The ML-estimated energy gap of CaReO3 is 1.1 eV (room temperature).